CaBaRhCu [Amm2] by ML-DFT (r2SCAN) → real part of the relative permittivity at 633 nm 0